Machine-learning estimates, not calculations

crystal & system & theory & remark & result \\
\hline
alpha-GaN & nearest-neighbor pair of an extra, interstitial hydrogen atom and tungsten substituting for gallium & estimated HSE06 & shallow levels aren't counted & +4/+3 level, VBM-referenced 0.8 eV \\
diamond & In_C-S_C complex & ML-HSE06 & shallow levels aren't counted & thermodynamic 0/-1 level above the valence band 4.26 eV \\
HfO2 & N on the O site paired with a O vacancy in charge state -1, polar orthorhombic & ML-r2SCAN & - & energy barrier for diffusion (excluding formation) 2.86 eV \\
orthorhombic Si2N2O & Be interstitial paired with a Fe atom at an interstitial site & ML-estimated HSE06 & - & pair binding energy (Be_i(+2) + Fe_i(+1) → Be_i–Fe_i(+3)) -1.27 eV \\